## Ni2CaSiH (Cmcm, orthorhombic)
ML-DFT-r2SCAN results
Drude plasma frequency: 4.1 eV

## Cu2ZnSnS4 (I-4), Cu vacancy, in the growth that favours it most
ML-r2SCAN with HSE06 band edges results
remark: further charges may be stable
formation energy ΔE_f with the Fermi level at the center of the bandgap: 0.4 eV

## Ga2GeTe (R-3m, rhombohedral)
ML-DFT-HSE06 results
estimated band gap E_g: 0.1 eV

## amorphous B3H62In28S7 (1.886 g/cc)
ML-r2SCAN+rVV10 results
remark: a learned potential made the glass
Young's modulus: 50 GPa

## amorphous Si0.79B0.12Ca0.09OxNy (N/(N+O) = 0.2)
ML-r2SCAN+rVV10 results
remark: a learned potential made the glass
mass per unit volume: 2.4 g/cm3

## Ba2PdF6(100)/BPO4(100) junction
ML-r2SCAN+rVV10 results
remark: this method failed a lab check
work of interfacial separation: 1.0 J m-2

## bilayer Ta2AgS4
ML-r2SCAN+rVV10 results
remark: this method failed a lab check
interlayer separation energy: 0.40 J m-2

## MnHfY2 (Cmcm, orthorhombic)
ML-DFT-r2SCAN results
Drude plasma frequency: 2.0 eV

## Sc4Pd3Sn (P4/mmm)
ML-DFT-r2SCAN results
bulk modulus: 107 GPa

## crystalline Mo3ScN4 on amorphous HfO2
ML-DFT-r2SCAN results
remark: a learned potential made the glass; this method failed a lab check
EWF: 3.8 eV

## In in Cu at 450 K
ML-DFT-r2SCAN results
ΔG_seg at grain boundaries: -0.6 eV

## Rb3(SH)S (P21/c), (001) surface
ML-r2SCAN+rVV10 results
surface formation energy: 0.2 J m-2

## LaInO3/LaGa0.5In0.5O3 heterostructure on LaInO3(001)
an ML model of a dielectric-dependent hybrid + SOC results
remark: this method failed a lab check
VBO (LaInO3 relative to LaGa0.5In0.5O3): 0.1 eV

## Pt(001) on Ru-ended RuSi(111) (caesium chloride structure)
ML-r2SCAN+rVV10 results
remark: this method failed a lab check
work of separation (WoS): 4.3 J m-2

## Ga4AuPt3Sr2 (P-4m2, tetragonal)
ML-DFT-r2SCAN results
formation energy: -0.9 eV atom⁻¹

## CdAg2SiSe4 (Pc, monoclinic), (010) surface plane
ML-DFT-r2SCAN results
VBM depth below vacuum: 5.8 eV